Predictions of a model fitted to DFT (not first-principles results)

Calculations on PdPt6Sb (No. 123) with ML-r²SCAN yield a predicted band gap of 0.00 eV.